ML estimates for known or invented materials.

We ran ML-HSE06 + SOC on the AlₓGa₁₋ₓSb (x = 0.9375)/In₀.₁₈₇₅Ga₀.₈₁₂₅P₀.₂₅Sb₀.₇₅ heterojunction, pseudomorphic on In₀.₇₅Al₀.₂₅As(001) (remark: this method failed a lab check) and found that its Ec(second layer) - Ec(first layer) is -0.42 eV.

We ran ML-r2SCAN+rVV10 with HSE06 band edges on trigonal Te(101̄0) on top of orthorhombic LaFeO₃(100) and found that its Ev(film) - Ev(substrate) is 1.92 eV.

We ran ML-HSE on tetragonal Hg₂CdBeS₄ (No. 111) and found that its predicted Eg is 1.69 eV.

When monoclinic CsIr₂O₄ (No. 11) is calculated with ML-r²SCAN, the heat of formation is -1.03 eV atom⁻¹.

When N on Se's site in BiRuSe (P21/c) is calculated with ML-r2SCAN with HSE06 band edges (remark: further charges may be stable), the (+/0) thermodynamic transition level above the valence band edge is 0.47 eV.

We ran ML-r2SCAN with hybrid band edges on a-Ti₀.₈Er₀.₂O₁.₆₃N₀.₁₈/4H-SiC (remark: a learned potential made the glass; this method failed a lab check; 4f levels left out) and found that its electron barrier height is -0.60 eV.

When a-La₀.₈Nd₀.₂O₁.₅/GaN is calculated with ML-r2SCAN with hybrid band edges (remark: a learned potential made the glass; this method failed a lab check; 4f levels left out), the electron barrier height is 1.62 eV.

When hexagonal SrRh₆Sn₃Mn (No. 187) is calculated with ML-r²SCAN, the modulus of elasticity in shear is 59 GPa.

We ran ML-r²SCAN on triclinic Rb₂CrMo₇S₁₆ (No. 1) and found that its modulus of elasticity in shear is 17.1 GPa.

When tetragonal YLaPd₄Si₄ (No. 123) is calculated with ML-r²SCAN, the intraband plasma frequency is 5.18 eV.

When monoclinic Sc₂₄Sn₅TcO₄₈ (No. 10) is calculated with ML-PBE0, the heat of formation is -3.24 eV atom⁻¹.

We ran ML-r2SCAN+rVV10 with HSE06 band edges on hexagonal MgTe(101̄0) on top of rhombohedral Ca₂PI(0001) and found that its Ev(film) - Ev(substrate) is -0.45 eV.

When rhombohedral Hf₇Mg₄AlPt₈ (No. 166) is calculated with ML-r²SCAN, the modulus of elasticity in shear is 56 GPa.

When P-6m2 LiPd(0001) on I4/mmm Ba4Sb2O(001) is calculated with ML-r2SCAN+rVV10 with HSE06 band edges (remark: this method failed a lab check), the ΦBn is 0.33 eV.

We ran ML-r²SCAN on tetragonal CaYON (No. 123) and found that its hole effective mass is 0.45 m₀.

When monoclinic MnNb₂O₆ (No. 12) is calculated with ML-r2SCAN+rVV10 and HSE06, the ε∞ is 4.62.

When the ZnₓCd₁₋ₓSe (x = 0.4375)/MgSe heterojunction, pseudomorphic on Zn₀.₂₅Cd₀.₇₅Se(001) is calculated with ML-HSE06 + SOC (remark: this method failed a lab check), the Ec(second layer) - Ec(first layer) is 1.01 eV.

We ran ML-r2SCAN, quasi-harmonic to first order on FeNi4Pt7 (P-1) and found that its r2SCAN-calculated average linear thermal expansivity at room temperature is 10.2 ×10⁻⁶ K⁻¹.

When triclinic Bi₃PTe₃S₃ (No. 1) (temperature: 300) is calculated with ML-r2SCAN+rVV10, the mean κ_lat at room temperature with no phonon–isotope scattering (r2SCAN phonon BTE) is 0.81 W/m·K.

We ran ML-r2SCAN with HSE06's shift on Ti₀.₆₃Si₀.₃₇O₂ glass (remark: a learned potential made the glass; this method failed a lab check) and found that its predicted optical band gap (Tauc) is 4.34 eV.

When cubic NdY₂₆C₂₇ (No. 225) is calculated with ML-r²SCAN (remark: 4f levels left out), the predicted Eg is 0.00 eV.

When the (110) surface of Y9Mg5Pt4 (P4/mmm) is calculated with ML-r²SCAN, the surface energy σ is 1.06 J m⁻².

When cubic Fr₄TlCr₂AgH₁₂ (No. 225) is calculated with ML-r2SCAN+U, the predicted Eg is 0.13 eV.

We ran ML-r²SCAN on a CoGa/a-Al₂O₃ stack (remark: a learned potential made the glass; this method failed a lab check) and found that its effective gate work function φm,eff is 4.04 eV.

When Na6Ti2O7 (P2/c) is calculated with ML-r²SCAN, the modulus of elasticity in shear is 29.9 GPa.

We ran an ML model of the study of a defect (r2SCAN, against HSE06's band edges, with one trapped carrier's self-interaction removed) on a P_Si center in hexagonal SiC (No. 186) (remark: further charges may be stable) and found that its defect formation energy E_f (EF at midgap, most favorable chemical potentials) is 0.05 eV.

We ran ML-r2SCAN+rVV10 on the (111) face of orthorhombic RbGaTe (No. 51) and found that its ionization potential (IP) is 3.38 eV.

When orthorhombic CaAg₂GeS₄ (No. 23) is calculated with ML-r²SCAN, the ε∞ is 6.39.

When the (102) face of orthorhombic YGaN₂ (No. 61) (from the bulk band edges) is calculated with ML-HSE, the ionization potential (IP) is 4.42 eV.

We ran ML-r²SCAN on rhombohedral ordered ScSb₀.₅P₀.₅ (No. 166) and found that its intraband plasma frequency is 2.97 eV.

When amorphous As60Zr40 oxide is calculated with ML-r2SCAN+rVV10 (remark: a learned potential made the glass), the mass density ρm is 4.49 g cm⁻³.

When tetragonal FePd₉Ga₂ (No. 123) is calculated with ML-PBEsol + SOC, the room-temperature resistivity is 31.2 uOhm cm.